Estimated by a model fitted to DFT

When Ta(110) [Im-3m]/Ag3Sn(001) [Pmmn] is calculated with estimated r2SCAN+rVV10, the work of separation W_sep is 3.09 J m⁻².

We ran estimated r2SCAN+rVV10 on P42/mnm MoO2(100) on P63/mmc AuSn(0001) and found that its work of separation W_sep is 0.78 J m⁻².

When Ni3Se2(01-12) [R32]/Pt2Si3(0001) [P63/mmc] is calculated with estimated r2SCAN+rVV10, the work of separation W_sep is 1.02 J m⁻².

When Cmcm ScSi(010) on Fm-3m Ag(100) is calculated with estimated r2SCAN+rVV10, the work of separation W_sep is 1.87 J m⁻².

We ran estimated r2SCAN+rVV10 on ZrPtGe(001) [Pnma]/MgB2(10-10) [P6/mmm] and found that its work of separation W_sep is 3.52 J m⁻².

When Fe(100) [Im-3m]/Ni2B(211) [I4/mcm] is calculated with estimated r2SCAN+rVV10, the work of separation W_sep is 4.09 J m⁻².

When Nb(110) [Im-3m]/TlF(100) [Pbcm] is calculated with estimated r2SCAN+rVV10 (remark: this method failed a lab check: work of separation), the work of separation W_sep is 0.68 J m⁻².

We ran estimated r2SCAN+rVV10 on Co(100) [Fm-3m]/MgTiO3(01-12) [R-3] (remark: this method failed a lab check: work of separation) and found that its work of separation W_sep is 1.38 J m⁻².

When Pd20Te7(11-20) [R-3]/Ti(10-10) [P63/mmc] is calculated with estimated r2SCAN+rVV10, the work of separation W_sep is 4.31 J m⁻².

We ran estimated r2SCAN+rVV10 on BaSnF6(01-12) [R-3]/AgAlTe2(103) [I-42d] and found that its work of separation W_sep is 0.53 J m⁻².

When Ag2F(01-11) [P-3m1]/TiB2(10-11) [P6/mmm] is calculated with estimated r2SCAN+rVV10, the work of separation W_sep is 2.01 J m⁻².

When ScS(100) [Fm-3m]/CuCl(110) [F-43m] is calculated with estimated r2SCAN+rVV10 (remark: this method failed a lab check: work of separation), the work of separation W_sep is 0.72 J m⁻².